Within ML-r2SCAN, tetragonal Fe2VZr (P4/mmm) is found to have an enthalpy of formation of -0.01 eV per atom.
Within ML-r²SCAN+rVV10, CeUH2Br4 (P21/c) is found to have an enthalpy of formation of -1.51 eV per atom.
Within ML-r²SCAN+D4, tetragonal AgAsS3SeTa5 (P4/mmm) is found to have an enthalpy of formation of -0.73 eV per atom.
Within ML-r2SCAN, triclinic MgMoO3·5H2O (P1) is found to have an enthalpy of formation of -1.39 eV per atom.